Machine-learning estimates, not calculations

Q: What does ML-r2SCAN+rVV10 give for CuAu(101)/NaRhO2(10-14) (remark: this method failed a lab check: work of separation)?
A: The interface separation energy is 1.35 J/m^2.